Surrogate-model predictions

estimated HSE06 run on bulk 2H-WSe2, H_i interstitial next to a manganese interstitial (remark: shallow levels aren't counted) finished: transition level above valence band (+2/+1) = 0.64 eV
ML-estimated HSE06 run on rutile SnO2, interstitial C atom adjacent to Se substituting for O (remark: shallow levels aren't counted) finished: thermodynamic +4/+2 level above the valence band = 1.78 eV
estimated HSE06 run on bixbyite In2O3 in Ia-3, Be_In-F_O complex (remark: shallow levels aren't counted) finished: +1/0 charge-state transition energy above the VBM = 0.75 eV
surrogate HSE06 run on BN in F-43m, Ni_i interstitial beside an Al_B substitution (remark: shallow levels aren't counted) finished: transition level above valence band (-1/-2) = 5.44 eV
ML-HSE06 run on monoclinic ZrO2 in P21/c, Sr_Zr-O_i complex (remark: shallow levels aren't counted) finished: ε(+1/0) referenced to the valence band edge = 0.82 eV
ML-estimated HSE06 run on HfO2 in Pca21, nearest-neighbour configuration of the Nb_Hf substitutional defect and a vacancy on the Hf sublattice (remark: shallow levels aren't counted) finished: thermodynamic charge transition level (-3/-4) from the valence band = 4.64 eV
surrogate HSE06 run on antiferrodistortive SrTiO3, C replacing a Ti atom next to a F_i interstitial (remark: shallow levels aren't counted) finished: ε(+2/+1) above the valence band maximum = 0.46 eV
ML-estimated HSE06 run on zinc-blende GaP, V_Ga-F_i pair (remark: shallow levels aren't counted) finished: transition level above valence band (-1/-2) = 0.92 eV
ML-HSE06 run on sapphire (Al2O3), single Li atom replacing Al adjacent to a single Hf atom replacing Al (remark: shallow levels aren't counted) finished: ε(+1/0) − E_V = 0.86 eV
ML-predicted HSE06 run on bulk 2H-MoS2, complex of an As_S substitution and an extra, interstitial F atom (remark: shallow levels aren't counted) finished: transition level above valence band (0/-1) = 0.21 eV
ML-HSE06 run on 4H-SiC, indium substituting for carbon beside a Co_Si substitution (remark: shallow levels aren't counted) finished: 0/-1 ionization level above the VBM = 1.69 eV
ML-predicted HSE06 run on ZrSiO4 in I41/amd, nearest-neighbor pair of Ta on the Si site and Ca on the Zr site (remark: shallow levels aren't counted) finished: position of the -1/-2 level above the VBM = 5.97 eV
ML-estimated HSE06 run on alpha-quartz GeO2, fluorine replacing an oxygen atom next to a nickel interstitial (remark: shallow levels aren't counted) finished: location of ε(+2/+1) above the valence band edge = 1.51 eV
ML-predicted HSE06 run on HfZrO4 in Pc, substitutional Lu on the Hf site next to the S_O substitutional defect, an ordered alloy (remark: shallow levels aren't counted) finished: E(-1/-3) − E_VBM = 5.54 eV
estimated HSE06 run on alpha-quartz SiO2, nearest-neighbour configuration of substitutional P on the O site and C on the O sublattice (remark: shallow levels aren't counted) finished: thermodynamic 0/-1 level above the valence band = 5 eV
ML-predicted HSE06 run on CuAu-I ordered InGaAs2 in P-4m2, empty Ga lattice site directly beside a vacant In site, an ordered alloy (remark: shallow levels aren't counted) finished: E(-1/-2) − E_VBM = 0.42 eV